A fitted model's guesses for materials that may not exist:

ML-r²SCAN+rVV10 run on C₁₀H₈Cl₂N₂O₂ (Cc, No. 9) finished: hole eff. mass = 6.7 m_e